Machine-learning estimates, not calculations

Compound & Symmetry & System & Functional & Remark & Result \\
\hline
bixbyite In$_2$O$_3$ & Ia-3 & tungsten–molybdenum defect pair (W$_{In}$–Mo$_{In}$) & ML-hybrid DFT (HSE06) & - & complex binding energy (neutral pair from neutral constituents, positive if bound) -0.29 eV \\
GeO$_2$ & P4$_2$/mnm & cobalt diffusing interstitially, rutile, net charge 0 & estimated DFT (r2SCAN) & - & migration barrier 0.41 eV \\
β-Si3N4 & P63/m & La on Si's site next to interstitial Fe & ML-hybrid DFT (HSE06) & shallow levels aren't counted & donor level (+1/0) above E$_v$ 1.53 eV \\
GaP & F-43m & migration of the Ni$_{Ga}$–Va$_{Ga}$ pair, zinc-blende, net charge 0 & ML-DFT (r2SCAN) & - & migration barrier 2.31 eV \\
ZnSe & F-43m & Zr migration by the interstitial mechanism, zinc-blende, charge +4 & ML-predicted DFT (r2SCAN) & - & migration barrier 1.76 eV \\
w-AlN & - & iodine–carbon defect pair (I$_{N}$–C$_{N}$) & ML-estimated hybrid DFT (HSE06) & shallow levels aren't counted & double donor level (+2/+1) above E$_v$ 0.88 eV \\
4H-SiC & - & hydrogen–platinum defect pair (H$_{i}$–Pt$_{C}$) & estimated hybrid DFT (HSE06) & - & complex binding energy (Fermi level at the valence band maximum, positive if bound) -0.02 eV \\
β-Ga$_2$O$_3$ & C2/m & zinc–scandium defect pair (Zn$_{Ga}$–Sc$_{Ga}$) & surrogate hybrid DFT (HSE06) & - & complex binding energy (neutral pair from neutral constituents, positive if bound) 0.06 eV \\
HfSiO4 & I41/amd & Ge on Si's site next to a vacancy of O & ML-predicted hybrid DFT (HSE06) & shallow levels aren't counted & transition level (+2/0) below E$_c$ 4.43 eV \\
Y$_2$O$_3$ & Ia-3 & cobalt diffusing interstitially, bixbyite, triply positive & ML-predicted DFT (r2SCAN) & - & migration barrier 1.64 eV \\
cubic GaSb & - & chlorine–gallium defect pair (Cl$_{i}$–Ga$_{Sb}$) & estimated hybrid DFT (HSE06) & - & complex binding energy (neutral pair from neutral constituents, positive if bound) 1.28 eV \\
zinc-blende SiGe & - & vacancy–aluminum defect pair (Va$_{Si}$–Al$_{Si}$), ordered arrangement of the alloy atoms & ML-estimated hybrid DFT (HSE06) & shallow levels aren't counted & double acceptor level (−1/−2) above E$_v$ 0.68 eV \\
ceria (CeO2) & - & Ge on Ce's site next to La on Ce's site & surrogate hybrid DFT (HSE06) & shallow levels aren't counted & acceptor ionization energy (0/−1) 0.87 eV \\
baddeleyite-type HfO$_2$ & - & titanium–niobium defect pair (Ti$_{Hf}$–Nb$_{Hf}$) & ML-hybrid DFT (HSE06) & shallow levels aren't counted & double donor level (+2/+1) below E$_c$ 5.56 eV \\
tetragonal SrTiO$_3$ & - & zirconium–indium defect pair (Zr$_{Sr}$–In$_{Sr}$) & ML-hybrid DFT (HSE06) & - & complex binding energy ((In$_{Sr}$–Zr$_{Sr}$)$^{+3}$ from In$_{Sr}^{+1}$ + Zr$_{Sr}^{+2}$, positive if bound) 0.04 eV \\
diamond cubic Si & Fd-3m & S on Si's site next to interstitial Na & estimated hybrid DFT (HSE06) & - & complex binding energy (neutral pair from neutral constituents, positive if bound) 0.78 eV \\
zinc-blende InP & F-43m & La on In's site next to interstitial H & ML-predicted hybrid DFT (HSE06) & shallow levels aren't counted & transition level (+1/−1) above E$_v$ 1.34 eV \\
θ-Al2O3 & C2/m & P on O's site next to Si on Al's site & ML-estimated hybrid DFT (HSE06) & shallow levels aren't counted & double donor level (+2/+1) above E$_v$ 1.75 eV \\
rutile TiO$_2$ & - & chromium–chlorine defect pair (Cr$_{i}$–Cl$_{O}$) & ML-hybrid DFT (HSE06) & - & complex binding energy ((Cl$_{O}$–Cr$_{i}$)$^{+3}$ from Cl$_{O}^{+1}$ + Cr$_{i}^{+2}$, positive if bound) -0.05 eV \\
zinc-blende GaAs & F-43m & C on Ga's site next to Se on As's site & ML-hybrid DFT (HSE06) & - & complex binding energy (neutral pair from neutral constituents, positive if bound) 1.08 eV \\
Cu2O & Pn-3m & Be on Cu's site next to Mo on Cu's site & ML-hybrid DFT (HSE06) & shallow levels aren't counted & double donor level (+2/+1) below E$_c$ 1.1 eV \\
α-quartz SiO$_2$ & - & oxygen–scandium defect pair (O$_{i}$–Sc$_{Si}$) & ML-predicted hybrid DFT (HSE06) & - & complex binding energy (Fermi level at the valence band maximum, positive if bound) 2.11 eV \\
h-BN & - & Cu on B's site next to interstitial H & estimated hybrid DFT (HSE06) & shallow levels aren't counted & donor level (+1/0) above E$_v$ 0.23 eV \\
cubic BAs & F-43m & Hf on B's site next to interstitial Li & ML-estimated hybrid DFT (HSE06) & - & complex binding energy ((Hf$_{B}$–Li$_{i}$)$^{0}$ from Hf$_{B}^{+1}$ + Li$_{i}^{+1}$ + 2 e⁻, positive if bound) 0.24 eV \\
diamond-cubic Ge & - & oxygen–nitrogen defect pair (O$_{i}$–N$_{i}$) & ML-hybrid DFT (HSE06) & - & complex binding energy ((N$_{i}$–O$_{i}$)$^{-1}$ from N$_{i}^{-1}$ + O$_{i}^{0}$, positive if bound) 0.93 eV \\
HfZrO$_4$ & Pc & tantalum–calcium defect pair (Ta$_{Zr}$–Ca$_{Hf}$), ordered arrangement of the alloy atoms & ML-estimated hybrid DFT (HSE06) & - & complex binding energy ((Ca$_{Hf}$–Ta$_{Zr}$)$^{-3}$ from Ca$_{Hf}^{-2}$ + Ta$_{Zr}^{-1}$, positive if bound) -0.13 eV \\
YOF & R-3m & platinum diffusing interstitially, rhombohedral, doubly positive & surrogate DFT (r2SCAN) & - & migration barrier 1.91 eV \\
hexagonal GaN & - & nickel–iron defect pair (Ni$_{i}$–Fe$_{Ga}$) & ML-predicted hybrid DFT (HSE06) & - & complex binding energy ((Fe$_{Ga}$–Ni$_{i}$)$^{0}$ from Fe$_{Ga}^{0}$ + Ni$_{i}^{0}$, positive if bound) 0.52 eV \\
monoclinic ZrO$_2$ & - & nickel–antimony defect pair (Ni$_{i}$–Sb$_{Zr}$) & ML-estimated hybrid DFT (HSE06) & - & complex binding energy (neutral pair from neutral constituents, positive if bound) 0.54 eV \\
2H-MoS2 & P63/mmc & Ti on Mo's site next to interstitial Na & ML-predicted hybrid DFT (HSE06) & - & complex binding energy (Fermi level at the valence band maximum, positive if bound) 0.33 eV \\
diamond (C) & - & selenium–boron defect pair (Se$_{C}$–B$_{C}$) & ML-hybrid DFT (HSE06) & shallow levels aren't counted & acceptor ionization energy (0/−1) 4.64 eV \\
zinc-blende CdTe & F-43m & vacancy–silver defect pair (Va$_{Cd}$–Ag$_{Cd}$) & ML-predicted hybrid DFT (HSE06) & shallow levels aren't counted & acceptor level (0/−1) below E$_c$ 1.2 eV \\